Crystal	Space group	Case	Theory	Remark	E(0/-) - E_VBM [eV]
CdSb2Si	I-4, #82	Si_Sb defect	ML-r²SCAN with HSE06 band edges	further charges may be stable	0.02
La2O18ScSr6Ta3	P-1, #2	Sr_La defect	ML-r²SCAN with HSE06 band edges	further charges may be stable	1.00
B2BaO7Sb2	R32, #155	K_Ba defect	ML-r²SCAN with HSE06 band edges	further charges may be stable	0.55
Ga3AlN4	P-43m	C on N's site	ML-HSE06	further charges may be stable	1.20
Br8Cs4K3Na	R-3m, #166	v_Na defect	ML-HSE06	further charges may be stable	0.88
Pb3SnTe4	Cmmm, #65	C_Te defect	ML-DD-RSH-CAM	further charges may be stable	0.04
BaO	Fm-3m	Na on Ba's site	ML-r²SCAN with HSE06 band edges	further charges may be stable	0.35
Bi2Se3	P-4m2, #115	Ge_Se defect	ML-HSE06	further charges may be stable	0.71
Ga2Te5	Cmc21	Sb on Te's site	ML-r²SCAN+rVV10 with HSE06 band edges	further charges may be stable	0.29
Cd2HgSeTe2	Cmc21, #36	Li_Cd defect	ML-HSE06	further charges may be stable	0.03
As2In2Sr	P2/m, #10	Ge_As defect	ML-HSE06	further charges may be stable	0.00
CuGeO3	R-3, #148	F_O defect	ML-HSE06	further charges may be stable	3.19
Ag2HfTe3	C2/m, #12	v_Hf defect	ML-HSE06	further charges may be stable	0.09
As2S3	P21/c, #14	C_As defect	ML-HSE06	further charges may be stable	1.05
C4KN4Tl	I41/a, #88	Dy_K defect	ML-DD-RSH-CAM	further charges may be stable; 4f levels left out	7.66
Mg2S4Si	Pnma, #62	Si_S defect	ML-r²SCAN with HSE06 band edges	further charges may be stable	2.61